# Values estimated by a neural network for known or invented materials

When Ca<sub>2</sub>GaSnN<sub>3</sub> (space group P-1, triclinic) is calculated with ML-r2SCAN, the E<sub>f</sub> is -0.72 eV atom⁻¹.

When Ge<sub>2</sub>Bi<sub>2</sub>IrSe<sub>4</sub>Cl<sub>5</sub> (space group Pmm2, orthorhombic) is calculated with ML-r²SCAN+rVV10, the E<sub>f</sub> is -0.71 eV atom⁻¹.

We ran ML-r2SCAN on La<sub>8</sub>IrPt<sub>5</sub> (space group I-4, tetragonal) and found that its E<sub>f</sub> is -1.07 eV atom⁻¹.

When C14H24F4N4Ti (space group P-1) is calculated with ML-r2SCAN, the E<sub>f</sub> is -0.46 eV atom⁻¹.